Within ML-r²SCAN+rVV10, TcReS4 [P-1] is found to have a mh* of 1.20 m₀. Sr3K2Si3O10 [C2/c] was studied in ML-r²SCAN, where its mh* equals 8.9 m₀. Within ML-r²SCAN, AlSr4Cs3H7F7 [C2/c] is found to have a mh* of 4.5 m₀. Within ML-r²SCAN+rVV10, CsTl2NbS4 [I-42m] is found to have a mh* of 0.97 m₀.